Estimates for ideal, clean interfaces

| crystal | method | remark | work of separation [J/m²] |
|---|---|---|---|
| Ibam V6Si5(011) on Pnma Ni2Si(101) | surrogate r2SCAN+rVV10 | - | 3.9 |
| In(101) (I4/mmm)/LaSF(001) (P4/nmm) | surrogate r2SCAN+rVV10 | this method failed a lab check: work of separation | 0.55 |
| Sr(001) on top of rutile-type IrO2(110) | surrogate r2SCAN+rVV10 | this method has passed no lab check, and failed one on pairs that react | 3.31 |
| TiAl3(001) (I4/mmm)/CaMoO4(001) (I41/a) | surrogate r2SCAN+rVV10 | this method failed a lab check: work of separation | 1.67 |